1. orthorhombic gallium(III) phosphate (Imma): ML-r2SCAN+rVV10 conduction-band effective mass 0.45 m_e
2. trigonal Rb<sub>10</sub>SiGeP<sub>6</sub> (P3m1), temperature: 300: ML-r2SCAN+rVV10 mean κ<sub>lat</sub> at room temperature with no phonon–isotope scattering (r2SCAN phonon BTE) 0.59 W m-1 K-1
3. orthorhombic Ba<sub>2</sub>Ag<sub>4</sub>O<sub>3</sub> (Cmcm): ML-r2SCAN predicted electronic band gap 0.00 eV
4. amorphous Ge35As39Te22Se4: ML-r2SCAN+D3 (remark: a learned potential made the glass) form. energy 0.07 eV per atom
5. Si (Cmcm), As on Si's site: ML-r2SCAN with HSE06 band edges (remark: further charges may be stable) donor level (+1/0) above E<sub>v</sub> 1.00 eV
6. monoclinic IrZnIn (P2<sub>1</sub>/m): ML-r2SCAN ΔH<sub>f</sub> -0.22 eV per atom
7. orthorhombic La<sub>2</sub>PdAgZn<sub>4</sub> (Amm2): ML-r2SCAN electrical resistivity at 300 K 59 μΩ cm
8. Ra₂Y₃AlZnS₉ (P6₃, no. 173): ML-r2SCAN bulk elastic modulus 51.7 GPa
9. Ta<sub>2</sub>C contact to InGaAs<sub>2</sub>(110): ML-r2SCAN with HSE06 band edges (remark: this method failed a lab check) Φ<sub>Bn</sub> -0.28 eV
10. bilayer FeCl2: ML-r2SCAN+rVV10 (remark: this method failed a lab check) work of separation 0.207 J m-2
11. Mg contact to GaP(110): ML-r2SCAN interface energy -0.09 J m-2
12. rhombohedral Sc<sub>6</sub>NpO<sub>12</sub> (R-3), oxygen vacancy defect (Vac<sub>O</sub>), in the growth limit that most favours this defect: ML-r2SCAN+rVV10 with HSE06 band edges (remark: further charges may be stable) energy of defect formation with the Fermi level at the gap centre 0.42 eV
13. orthorhombic monocalcium dialuminate (Pmn2<sub>1</sub>): ML-r2SCAN (remark: without LO-TO splitting) top zone-centre optical mode 967 cm⁻¹
14. tetragonal Cu<sub>4</sub>Au<sub>4</sub>Sn (I4/m): ML-r2SCAN modulus of rigidity (G) 23.5 GPa
15. triclinic Gd<sub>7</sub>Ti<sub>8</sub>O<sub>26</sub> (P1): ML-r2SCAN+U and HSE06 total (electronic + ionic) dielectric constant 33.4
16. monoclinic CaMnNbCrC<sub>2</sub> (Cm), neutral carbon vacancy defect (Vac<sub>C</sub>), C-rich conditions: ML-r2SCAN defect formation energy 1.70 eV
17. Rh(001) on top of bixbyite-structured In<sub>2</sub>O<sub>3</sub>(110): ML-r2SCAN+rVV10 with HSE06 band edges Φ<sub>Bn</sub> 0.00 eV
18. AlPt2 (Fd-3m), (100) surface: ML-r2SCAN surface formation energy 1.56 J m-2
19. MgZnGe2As4 (I-4), Eu on Zn's site: ML-r2SCAN with HSE06 band edges (remark: further charges may be stable) donor level (+1/0) above E<sub>v</sub> 0.35 eV
20. monoclinic Al<sub>2</sub>Ge<sub>2</sub>O<sub>7</sub> (C2/m): ML-r2SCAN ε<sub>∞</sub> 3.17
21. V<sub>3</sub>Pd contact to Si(100): ML-r2SCAN interface energy 0.23 J m-2
22. fcc Ag(110) on top of monoclinic ZrSe<sub>3</sub>(001): ML-r2SCAN+rVV10 (remark: this method failed a lab check) work of separation 0.97 J m-2
23. orthorhombic VNiS<sub>4</sub> (Cmmm): ML-r2SCAN bulk elastic modulus 67 GPa
24. CsNi3CoO8 (R-3m), (0001) surface: ML-r2SCAN+U surface formation energy 0.33 J m-2